ML-r²SCAN predicts that a PtGa$_{2}$/Ga$_{2}$AsP(110) Schottky contact has an interface energy per unit area of 0.94 J/m².
ML-r²SCAN predicts that a Nb$_{3}$In/O-terminated diamond(110) Schottky contact has an interface energy per unit area of -3.22 J/m².
ML-r²SCAN gives a LaSe/ZnO(000-1) Schottky contact an interface energy per unit area of -1.98 J/m².
ML-r²SCAN gives YIn on Si(001), with segregated F an interface energy per unit area of -0.98 J/m².
ML-r²SCAN predicts that Nb3Ga on Cd2SeTe(001) has an interface energy per unit area of 0.39 J/m².
ML-r²SCAN predicts that WIr on Ga2AsP(110) has an interface energy per unit area of 1.15 J/m².
ML-r²SCAN predicts that a Zr$_{2}$Si/α-Ga$_{2}$O$_{3}$(11-20) Schottky contact has an interface energy per unit area of -4.18 J/m².
ML-r²SCAN gives Ho on InAlAs2(110) an interface energy per unit area of -3.01 J/m².